Crystal; Symmetry; Theory; Result
(111)-oriented CsZr2(AsO4)3 surface; Cc; ML-r²SCAN; surface energy 0.84 J/m2
La2CuNiGe3Rh7; P-4m2; ML-r²SCAN; bulk modulus 163 GPa